Estimated by a model fitted to DFT

ScSi(010)/PtGe(101) stack by surrogate r2SCAN+rVV10 → work of separation per unit area 2.62 J m⁻²
R-3c Ti2O3(11-20) on Pmmn RuB2(001) by surrogate r2SCAN+rVV10 → work of separation per unit area 3.09 J m⁻²
InF3(10-14)/GaSe(0001) [P63/mmc] stack by surrogate r2SCAN+rVV10 → work of separation per unit area 0.35 J m⁻²
A15 W(100)/Ca3BiN(110) stack by surrogate r2SCAN+rVV10 (remark: this method failed a lab check: work of separation) → work of separation per unit area 2.17 J m⁻²
I4/mmm Ca4Sb2O(001) on P42/ncm AuBr(001) by surrogate r2SCAN+rVV10 → work of separation per unit area 0.33 J m⁻²
C2/m Nb6C5(11-1) on Fm-3m Pb(111) by surrogate r2SCAN+rVV10 → work of separation per unit area 2.07 J m⁻²
Fm-3m Cs2ZrCl6(110) on P-3m1 La2O2Se(0001) by surrogate r2SCAN+rVV10 → work of separation per unit area 0.25 J m⁻²
Cr3C(010)/ScAl3(111) stack by surrogate r2SCAN+rVV10 → work of separation per unit area 4.44 J m⁻²
interface between Be(0001) and MoB(112) by surrogate r2SCAN+rVV10 (remark: this method has passed no lab check, and failed one on pairs that react) → interface separation energy 3.64 J m⁻²
Nb(111)/GaGeTe(0001) stack by surrogate r2SCAN+rVV10 (remark: this method failed a lab check: work of separation) → work of separation per unit area 1.72 J m⁻²
InSb(100)/CdZnTe2(100) [zincblende (110)] stack by surrogate r2SCAN+rVV10 → work of separation per unit area 0.5 J m⁻²
In(110)/SmRh(111) stack by surrogate r2SCAN+rVV10 → work of separation per unit area 2.56 J m⁻²
AlN(11-20)/K3AuO(100) stack by surrogate r2SCAN+rVV10 → work of separation per unit area 0.82 J m⁻²
TaBO4(110)/AlGaN2(010) [wurtzite (10-10)] stack by surrogate r2SCAN+rVV10 → work of separation per unit area 0.97 J m⁻²
Au(111)/SrZnF4(101) stack by surrogate r2SCAN+rVV10 (remark: this method failed a lab check: work of separation) → work of separation per unit area 0.58 J m⁻²
Be(10-11)/KH(100) stack by surrogate r2SCAN+rVV10 (remark: this method failed a lab check: work of separation) → work of separation per unit area 0.51 J m⁻²
P42/mmc PtS(101) on Fm-3m CaO(100) by surrogate r2SCAN+rVV10 → work of separation per unit area 0.75 J m⁻²
LaOF(100)/CuGaSe2(101) stack by surrogate r2SCAN+rVV10 → work of separation per unit area 0.51 J m⁻²
CaMgC2O6(10-14)/Na3Sb(0001) stack by surrogate r2SCAN+rVV10 → work of separation per unit area 0.52 J m⁻²
P63/mmc GaSe(0001) on I4/m Ga2Te5(101) by surrogate r2SCAN+rVV10 → work of separation per unit area 0.2 J m⁻²
ScGe2(001)/YB12(100) stack by surrogate r2SCAN+rVV10 → work of separation per unit area 2.38 J m⁻²
interface between V(110) and ZnF2(110) by surrogate r2SCAN+rVV10 (remark: this method failed a lab check: a work of adhesion's change between two substrates) → interface separation energy 1.64 J m⁻²
CdCl2(0001)/CaF2(111) stack by surrogate r2SCAN+rVV10 → work of separation per unit area 0.28 J m⁻²
In(101) on Nb2C(01−11) (anti-CdI2 structure) by surrogate r2SCAN+rVV10 (remark: this method has passed no lab check, and failed one on pairs that react) → interface separation energy 2.36 J m⁻²